All values below are estimates from a machine-learned model of what the named method would give, not calculations or measurements. Some random noise has been added.

In ML-HSE06, the binding energy (positive if they attract) (between neutral defects) associated with a zinc atom occupying a silicon lattice site next to a carbon atom occupying a silicon lattice site in zinc blende SiGe (ordered alloy) is about 0.3 eV.
We consider a complex of Sc substituting for Ge and Zn in an interstitial position in zinc blende Si0.5Ge0.5 (F-43m, No. 216, chemically ordered alloy), for which the ML-HSE06 binding energy (positive if they attract) (between neutral defects) is about 3.60 eV.
The ML-r2SCAN+rVV10 number for the relaxed interfacial work of separation of the silver(111)/Ca-ended calcium stannate (010) stack with 3/4 ML of H between the layers (remark: this method failed a lab check: a work of adhesion's change between two substrates) is 1.0 J m-2.
In this work, the E_b (positive means attraction) for neutral defects for a defect pair of magnesium at the germanium position and zirconium at the silicon position (Mg_Ge–Zr_Si) in zinc-blende SiGe (ordered mixed crystal) at the ML-HSE06 level is 2.20 eV.
ML-r2SCAN+rVV10 | an interface holding an amount of Mn equivalent to 0.45 ML between palladium(111) and polar orthorhombic hafnia-type zirconia(110) (remark: this method failed a lab check: a work of adhesion's change between two substrates) | separation energy per unit area (after relaxation, impurity kept on the side that minimizes the energy) | about 2.36 J m-2
Turning to the SnSi2V cluster in diamond-cubic Ge (Fd-3m) (remark: all defects neutral), the ML-HSE06 cumulative binding energy amounts to 0.8 eV.
With ML-HSE06, the interstitial detachment energy (cost of moving the added interstitial far from the cluster, all species neutral) for a single Zr interstitial attached to a vacancy whose nearest neighbours include three N in diamond cubic Si (Fd-3m) is 2.60 eV.
The E_bind (neutral defects, positive = bound) that ML-HSE06 assigns to an arsenic–carbon defect pair (As_Se–C_W) in 2H-tungsten diselenide is 0.51 eV.
For Br on Ge's site next to interstitial vanadium in diamond-cubic Ge (Fd-3m), ML-HSE06 gives the E_bind for neutral pair from neutral constituents (isolated defects minus complex) as 2.5 eV.
For a system consisting of a complex of a native oxygen interstitial and bismuth on the aluminum site in alpha-Al₂O₃, the ML-HSE06 E_bind for neutral defects (energy released on pairing) is 3.59 eV.
The value we adopt for the ML-HSE06 binding energy Eb (neutral pair from neutral constituents, energy released on pairing) of a lithium-on-indium substitution next to an oxygen vacancy defect in cubic In2O3 is 4.3 eV.
